# Values estimated by a neural network for real and hypothetical materials

## monoclinic CsBiO2 [C2/c], (010)-oriented surface
ML-r2SCAN results
E_vac − E_VBM: 3.7 eV

## trigonal CaCd2F6 [P-31m], (10-11)-oriented surface
ML-r2SCAN+rVV10 results
E_vac − E_VBM: 8.3 eV

## triclinic C18H32N8O2 [P-1], (010)-oriented surface
ML-r2SCAN+rVV10 results
E_vac − E_VBM: 5.0 eV

## monoclinic Ra4Fe2O7 [P21/c], (100)-oriented surface
ML-r2SCAN results
E_vac − E_VBM: 2.7 eV

## orthorhombic Pb2ZnS3 [Cmc21], (110)-oriented surface
ML-r2SCAN+rVV10 results
E_vac − E_VBM: 5.3 eV

## monoclinic K2Cr2O7 [C2/m], (31-1)-oriented surface
ML-r2SCAN results
E_vac − E_VBM: 7.3 eV

## SrSc2S4 [Pnma], (100) surface
ML-r2SCAN+rVV10 results
E_vac − E_VBM: 5.0 eV

## tetragonal ordered Cs1.5Rb0.5Po [P-4m2], (112)-oriented surface
ML-r2SCAN+rVV10 results
E_vac − E_VBM: 3.0 eV